Properties predicted by machine learning for possibly hypothetical materials (not first-principles results).

Crystal  Theory  Remark  Result
In0.3125Al0.6875Sb0.1875P0.8125/In0.8125Ga0.1875P heterojunction, strained to GaAs (110)  ML-HSE06+SOC  this method failed a lab check  valence-band offset (In0.3125Al0.6875Sb0.1875P0.8125 minus In0.8125Ga0.1875P) -0.02 eV
Si0.5625Ge0.4375/Ge0.90625Sn0.09375 heterojunction, strained to Si0.75Ge0.25 (110)  ML-HSE06+SOC  this method failed a lab check  valence-band offset (Si0.5625Ge0.4375 minus Ge0.90625Sn0.09375) -0.83 eV
In0.75Al0.25As/In0.0625Al0.9375As heterojunction, strained to InAs0.6875Sb0.3125 (001)  ML-HSE06+SOC  this method failed a lab check  valence-band offset (In0.75Al0.25As minus In0.0625Al0.9375As) 0.08 eV
CdSe/Hg0.5Cd0.375Mg0.125S0.5625Te0.4375 heterojunction, strained to GaAs (001)  ML-HSE06+SOC  this method failed a lab check  valence-band offset (CdSe minus Hg0.5Cd0.375Mg0.125S0.5625Te0.4375) -0.54 eV
In0.4375Al0.5625As0.625Sb0.375/InAs heterojunction, strained to GaSb (110)  ML-HSE06+SOC  this method failed a lab check  valence-band offset (In0.4375Al0.5625As0.625Sb0.375 minus InAs) 0.11 eV
In0.0625Ga0.9375P0.3125Sb0.6875/GaAs0.3125Sb0.6875 heterojunction, strained to In0.625Ga0.375Sb (001)  ML-HSE06+SOC  this method failed a lab check  valence-band offset (In0.0625Ga0.9375P0.3125Sb0.6875 minus GaAs0.3125Sb0.6875) -0.02 eV
In0.125Al0.0625Ga0.8125As/Zn0.1875Cd0.5Mg0.3125S0.4375Se0.5625 heterojunction, strained to GaSb (110)  ML-HSE06+SOC  this method failed a lab check  valence-band offset (In0.125Al0.0625Ga0.8125As minus Zn0.1875Cd0.5Mg0.3125S0.4375Se0.5625) 1.35 eV
Al0.5625Ga0.4375As0.625P0.0625Sb0.3125/Hg0.125Mg0.875S0.125Se0.875 heterojunction, strained to Hg0.4375Cd0.5625S (110)  ML-HSE06+SOC  this method failed a lab check  valence-band offset (Al0.5625Ga0.4375As0.625P0.0625Sb0.3125 minus Hg0.125Mg0.875S0.125Se0.875) 1.72 eV